Surrogate-model predictions

At the ML-estimated r2SCAN+rVV10 level, LaRh2(100) [Fd-3m] grown on YbIn(100) [Pm-3m] shows an interfacial work of separation of 3.3 J/m^2.

At the ML-estimated r2SCAN+rVV10 level, NbGe2(0001) [P6_222] grown on SeO2(100) [P4_2/mbc] (remark: this method failed a lab check: work of separation) shows an interfacial work of separation of 1.2 J/m^2.

At the ML-estimated r2SCAN+rVV10 level, PrPt2(110) [Fd-3m] grown on ZnAl2O4(110) [Fd-3m] (remark: this method failed a lab check: work of separation) shows an interfacial work of separation of 2.2 J/m^2.

According to ML-estimated r2SCAN+rVV10, the Al(111)–N-terminated Ti3AlN(111) interface (remark: this method has passed no lab check, and failed one on pairs that react) has an interfacial work of separation of 2.3 J/m^2.

According to ML-estimated r2SCAN+rVV10, R-3m Y2C(0001) on Fm-3m NdTe(100) has an interfacial work of separation of 1.4 J/m^2.

According to ML-estimated r2SCAN+rVV10, TiGe2(010) [Fddd] grown on PtTe(0001) [R-3m] has an interfacial work of separation of 0.9 J/m^2.

According to ML-estimated r2SCAN+rVV10, Pa(110) [I4/mmm] grown on YB12(111) [Fm-3m] has an interfacial work of separation of 6.4 J/m^2.

At the ML-estimated r2SCAN+rVV10 level, LiPd(0001) [P-6m2] grown on CoAl2O4(100) [Fd-3m] (remark: this method failed a lab check: work of separation) shows an interfacial work of separation of 2.9 J/m^2.

At the ML-estimated r2SCAN+rVV10 level, Cu3Al(100) [Pmmn] grown on VRh3(111) [Pm-3m] shows an interfacial work of separation of 4.5 J/m^2.

According to ML-estimated r2SCAN+rVV10, SrCO3(101) [Pnma] grown on BN(100) [F-43m] has an interfacial work of separation of 1.4 J/m^2.

According to ML-estimated r2SCAN+rVV10, Ti2N(110) [P4_2/mnm] grown on La2O3(01-11) [P-3m1] (remark: this method failed a lab check: work of separation) has an interfacial work of separation of 2 J/m^2.

According to ML-estimated r2SCAN+rVV10, TiC(100) [Fm-3m] grown on TiGe2(001) [Fddd] has an interfacial work of separation of 2 J/m^2.

According to ML-estimated r2SCAN+rVV10, ScSi(010) [Cmcm] grown on La2Hf2O7(110) [Fd-3m] (remark: this method failed a lab check: work of separation) has an interfacial work of separation of 1.4 J/m^2.

At the ML-estimated r2SCAN+rVV10 level, P41212 MgAs4(101) on P63mc GaN(11-20) shows an interfacial work of separation of 1.1 J/m^2.

At the ML-estimated r2SCAN+rVV10 level, Ti(10-10) [P6_3/mmc] grown on La2Si2O7(001) [P2_1/c] (remark: this method failed a lab check: work of separation) shows an interfacial work of separation of 1.8 J/m^2.

At the ML-estimated r2SCAN+rVV10 level, HfB2(0001) [P6/mmm] grown on YSi(111) [Cmcm] shows an interfacial work of separation of 3.2 J/m^2.

According to ML-estimated r2SCAN+rVV10, I4/mcm Zr2Ni(110) on P63/mmc Sc2O2S(0001) (remark: this method failed a lab check: work of separation) has an interfacial work of separation of 1.8 J/m^2.

At the ML-estimated r2SCAN+rVV10 level, W(100) [Im-3m] grown on MoO2(100) [P4_2/mnm] shows an interfacial work of separation of 3.1 J/m^2.

At the ML-estimated r2SCAN+rVV10 level, Cr2AlC(0001) [P6_3/mmc] grown on IrGe4(0001) [P3_121] shows an interfacial work of separation of 3.9 J/m^2.

According to ML-estimated r2SCAN+rVV10, Au(111) [Fm-3m] grown on Ta2GaC(0001) [P6_3/mmc] has an interfacial work of separation of 4.2 J/m^2.

At the ML-estimated r2SCAN+rVV10 level, Ni(110) [Fm-3m] grown on BaSnO3(110) [Pm-3m] (remark: this method failed a lab check: work of separation) shows an interfacial work of separation of 2.2 J/m^2.

According to ML-estimated r2SCAN+rVV10, NdGa2(10-11) [P6/mmm] grown on Pt(111) [Fm-3m] has an interfacial work of separation of 3.9 J/m^2.

According to ML-estimated r2SCAN+rVV10, Cu(110) [Fm-3m] grown on CdZnTe2(100) [P-4m2] [zincblende (110)] (remark: this method failed a lab check: work of separation) has an interfacial work of separation of 1.6 J/m^2.

At the ML-estimated r2SCAN+rVV10 level, Pr2O2Se(0001) [P-3m1] grown on Ba2ZnBi2(110) [Ibam] shows an interfacial work of separation of 0.5 J/m^2.

According to ML-estimated r2SCAN+rVV10, I4/mcm Ta5Si3(110) on Fd-3m MgCu2(110) has an interfacial work of separation of 3.8 J/m^2.

According to ML-estimated r2SCAN+rVV10, HfB12(100) [Fm-3m] grown on CdP2(100) [Pna2_1] (remark: this method failed a lab check: work of separation) has an interfacial work of separation of 1.8 J/m^2.

According to ML-estimated r2SCAN+rVV10, P4/mmm NbIr(110) on Pnma Ca2Ge(001) (remark: this method failed a lab check: work of separation) has an interfacial work of separation of 2.3 J/m^2.

According to ML-estimated r2SCAN+rVV10, TmAu(111) [Pm-3m] grown on LaP(100) [Fm-3m] (remark: this method failed a lab check: work of separation) has an interfacial work of separation of 1.7 J/m^2.

According to ML-estimated r2SCAN+rVV10, LuMg(110) [Pm-3m] grown on Ba2NF(10-14) [R-3m] (remark: this method failed a lab check: work of separation) has an interfacial work of separation of 1.1 J/m^2.

At the ML-estimated r2SCAN+rVV10 level, LaRh2(111) [Fd-3m] grown on PdSb2(111) [Pa-3] shows an interfacial work of separation of 2.9 J/m^2.

At the ML-estimated r2SCAN+rVV10 level, Sb2Te(0001) [P-3m1] grown on GeS(100) [Pnma] (remark: this method failed a lab check: work of separation) shows an interfacial work of separation of 0.3 J/m^2.

At the ML-estimated r2SCAN+rVV10 level, Cu(110) [Fm-3m] grown on GdAlO3(001) [Pnma] (remark: this method failed a lab check: work of separation) shows an interfacial work of separation of 1.3 J/m^2.